| Compound | Space group | System | Functional | Remark | Result |
|---|---|---|---|---|---|
| a-Sb0.52Te0.39B0.09 | - | - | ML-r2SCAN+rVV10 | a learned potential made the glass | formation energy 0.1 eV/atom |
| Np3Rb15As4S4O17 (10-1) | #11 | from the bulk band edges | ML-HSE06 | - | ionization energy 3.5 eV |